Estimated by a model fitted to DFT

ML-r²SCAN+rVV10 predicts that Cr(110) on top of Al2SiO5(001) (andalusite type) (remark: this method failed a lab check: a work of adhesion's change between two substrates) has a work of separation of 1.56 J/m².